Estimated by a model fitted to DFT

With ML-estimated r2SCAN, we obtain for interstitial In in charge state +3 in polar orthorhombic HfO2 an energy barrier for diffusion (excluding formation) of 2.06 eV.